Predictions of a model fitted to DFT for real and hypothetical materials.

formula & symmetry & functional & B0 [GPa] \\
\hline
CuY2NaSe4 & R-3, rhombohedral & ML-DFT-r2SCAN & 51.3 \\